Source of all values: a machine-learned model estimating the named method's output, not calculations or measurements. Some random noise has been added.

With exchange and correlation described by ML-predicted r2SCAN, the interfacial dopant segregation energy for B at an interstitial site in the interfacial region of Ti3Au (relaxed from COD 1510314)/Si(001) (remark: an idealized interface) is -3.9 eV.
The ML-predicted r2SCAN+rVV10 functional places the film-substrate work of separation (including relaxation, with the impurity remaining on the surface where it is more stable) for a film of Bi(0001) on Ta2C(01-12) (anti-CdI2 structure) with C at 2.2 atoms per nm² at the interface (remark: this method has passed no lab check, and failed one on pairs that react) at about 1.37 J/m².
Density functional theory with ML-predicted r2SCAN puts the dopant segregation energy (positive if the dopant prefers the semiconductor interior to every interface site) for interstitial Pt at the plane of contact between WN and Si(110) (remark: an idealized interface) at -0.93 eV.
[ML-predicted r2SCAN] The interfacial segregation energy (energy at the preferred interface site, taking the semiconductor interior as zero) for a single Co interstitial in the interfacial region of Cu (fcc)/Ge(110) (remark: an idealized interface) is -1.5 eV.
As for the W monovacancy in bulk 2H-WS2 after capturing an interstitial Mo atom, the pairing energy (isolated neutral defects minus neutral pair, positive if bound) with ML-predicted HSE06 comes out at 6.5 eV.
